# ML estimates for possibly hypothetical materials

Calculations on Ir₅Co₅MnTi in C2/m with ML-r²SCAN yield a bulk modulus B of 232 GPa.